Machine-learning estimates (not calculations)

| Compound | Symmetry | Method | Result |
|---|---|---|---|
| rhombohedral Al₁₇O₂₄(AsO₄) | No. 146 | ML-r2SCAN | ΔHf -3.1 eV/atom |
| Cs6PtGa4S10 | C2/m | ML-r2SCAN | bulk modulus 16 GPa |